Surrogate-model predictions

monoclinic HfO2 [P21/c], Al on Hf's site next to Cd on Hf's site
functional: ML-HSE06 hybrid DFT
remark: shallow levels aren't counted
E(0/−) - E_VBM: 0.87 eV

monoclinic ZrO2 [P21/c], interstitial Fe next to interstitial O
functional: ML-predicted HSE06 hybrid DFT
remark: shallow levels aren't counted
E(3+/2+) - E_VBM: 1.54 eV

4H-SiC, Si-on-C antisite complexed with vanadium at the C position
functional: ML-estimated HSE06 hybrid DFT
remark: shallow levels aren't counted
E(+/0) - E_VBM: 1.9 eV

diamond cubic Si [Fd-3m], interstitial Fe next to interstitial Fe
functional: estimated HSE06 hybrid DFT
remark: shallow levels aren't counted
E(2+/+) - E_VBM: 0.39 eV

alpha-quartz SiO2, Nb at the Si position complexed with a vacant O site (Nb_Si–Va_O)
functional: estimated HSE06 hybrid DFT
remark: shallow levels aren't counted
E(0/−) - E_VBM: 6.04 eV

θ-Al2O3 [C2/m], La at the Al position complexed with Co in an interstitial position (La_Al–Co_i)
functional: ML-predicted HSE06 hybrid DFT
remark: shallow levels aren't counted
E(0/−) - E_VBM: 5.96 eV

MgO [Fm-3m], B on Mg's site next to Sr on Mg's site
functional: ML-predicted HSE06 hybrid DFT
remark: shallow levels aren't counted
E(0/−) - E_VBM: 6.01 eV

sinoite (Si2N2O), vacant N site complexed with Cr in an interstitial position (Va_N–Cr_i)
functional: ML-estimated HSE06 hybrid DFT
remark: shallow levels aren't counted
E(+/0) - E_VBM: 2.52 eV

rutile SnO2 [P42/mnm], F at the O position complexed with Mg at the Sn position (F_O–Mg_Sn)
functional: ML-predicted HSE06 hybrid DFT
remark: shallow levels aren't counted
E(+/0) - E_VBM: 0.63 eV

anatase TiO2 [I41/amd], F on O's site next to Zn on Ti's site
functional: ML-HSE06 hybrid DFT
remark: shallow levels aren't counted
E(2+/+) - E_VBM: 0.6 eV

monoclinic Ga2O3, Se at the O position complexed with Si at the Ga position (Se_O–Si_Ga)
functional: ML-estimated HSE06 hybrid DFT
remark: shallow levels aren't counted
E(5+/3+) - E_VBM: 0.5 eV

ordered Hf0.5Zr0.5O2 [Pc], La at the Hf position complexed with Fe in an interstitial position (La_Hf–Fe_i), chemically ordered alloy
functional: ML-HSE06 hybrid DFT
remark: shallow levels aren't counted
E(2+/+) - E_VBM: 1.99 eV